Estimated by a model fitted to DFT

ML-r²SCAN+rVV10 gives Pbam Ru5Si3(100) on P63/mmc BaAgSb(10-12) (remark: this method failed a lab check: work of separation) a separation work of 2.15 J m-2.
ML-r²SCAN+rVV10 gives Pmc21 InGaN2(100) [wurtzite (11-20)] on Fd-3m MgAl2O4(100) a separation work of 3.17 J m-2.
ML-r²SCAN+rVV10 predicts that the P213 CoSi(111)/P63/mmc Co(0001) interface has a separation work of 3.74 J m-2.
ML-r²SCAN+rVV10 predicts that the Pm-3m BaNbO3(100)/I-42d CuAlSe2(110) interface (remark: this method failed a lab check: work of separation) has a separation work of 0.99 J m-2.
ML-r²SCAN+rVV10 predicts that the Fm-3m TbAs(100)/I4/mmm Pt2Si(101) interface has a separation work of 1.76 J m-2.
ML-r²SCAN+rVV10 predicts that the Pm-3m NiAl(110)/I-42m Cu2HgSiTe4(110) interface (remark: this method failed a lab check: work of separation) has a separation work of 1.04 J m-2.
ML-r²SCAN+rVV10 predicts that the P63/mcm Ti5Si3(0001)/P-3m1 TiS2(0001) interface (remark: this method failed a lab check: work of separation) has a separation work of 2.48 J m-2.
ML-r²SCAN+rVV10 predicts that the P63/mmc Ti(10-11)/Im-3m Ta(110) interface has a separation work of 4.61 J m-2.
ML-r²SCAN+rVV10 predicts that the R-3m Ba2NF(01-12)/Cmme Pb2OClF(001) interface has a separation work of 0.47 J m-2.
ML-r²SCAN+rVV10 predicts that the I4/mmm MoSi2(110)/Fm-3m Na2S(111) interface (remark: this method failed a lab check: work of separation) has a separation work of 0.76 J m-2.
ML-r²SCAN+rVV10 gives the Imm2 Cu2GeTe3(010)/Pm-3m BaNbO3(100) interface a separation work of 0.96 J m-2.
ML-r²SCAN+rVV10 gives the P-3m1 MgI2(0001)/P42/nmc ZrO2(100) interface a separation work of 0.39 J m-2.
ML-r²SCAN+rVV10 gives a film of Hf(0001) on rutile-structured TiO2(110) (remark: this method failed a lab check: a work of adhesion's change between two substrates) an ideal work of separation (W_sep) of 3.16 J m-2.
ML-r²SCAN+rVV10 predicts that P6/mmm NdGa2(0001) on P63/mmc WS2(0001) (remark: this method failed a lab check: work of separation) has a separation work of 1.28 J m-2.
ML-r²SCAN+rVV10 gives the P-3m1 La2O2S(0001)/P-3m1 Hf2N2S(01-11) interface a separation work of 1.27 J m-2.
ML-r²SCAN+rVV10 predicts that the P-3m1 Sc2C(0001)/Pnma BaI2(001) interface (remark: this method failed a lab check: work of separation) has a separation work of 0.8 J m-2.
ML-r²SCAN+rVV10 predicts that the P21/m HfTe3(001)/Pnma Sr3GeO(100) interface (remark: this method failed a lab check: work of separation) has a separation work of 1.16 J m-2.
ML-r²SCAN+rVV10 predicts that the Pm-3m RuAl(100)/Fm-3m YSe(100) interface has a separation work of 2.98 J m-2.
ML-r²SCAN+rVV10 gives the F-43m InP(110)/I4/mmm La2O2Te(103) interface a separation work of 0.66 J m-2.
ML-r²SCAN+rVV10 gives the P63/mmc Re(0001)/Pm-3m YAg(110) interface a separation work of 3.33 J m-2.
ML-r²SCAN+rVV10 gives Ag(001) on YPO4(100) (zircon structure) (remark: this method failed a lab check: a work of adhesion's change between two substrates) an ideal work of separation (W_sep) of 0.68 J m-2.
ML-r²SCAN+rVV10 gives Fm-3m Pt(110) on Pm-3m HoHg(100) a separation work of 5.43 J m-2.
ML-r²SCAN+rVV10 gives the P63/mmc Ho(0001)/Pm-3m Sc3InN(111) interface a separation work of 2.78 J m-2.
ML-r²SCAN+rVV10 predicts that the P212121 Ag2GeO3(011)/P42/mnm ZnF2(100) interface has a separation work of 0.91 J m-2.